Values estimated by a neural network for possibly hypothetical materials:

crystal & theory & remark & electron barrier [eV] \\
\hline
Sm(0001) contact to HfSe$_{3}$(101) & ML-r2SCAN+rVV10 with HSE06 band edges & this method failed a lab check; 4f levels left out & 0.27 \\